Neural-network predictions for known or invented materials

Task: estimate the ML-r2SCAN+rVV10 result for bilayer HfTe3 (remark: this method failed a lab check).
Answer: W_sep 0.38 J/m^2

Q: What does ML-r2SCAN+rVV10 give for a stack of two PdAsSe monolayers (remark: this method failed a lab check)?
A: The W_sep is 0.46 J/m^2.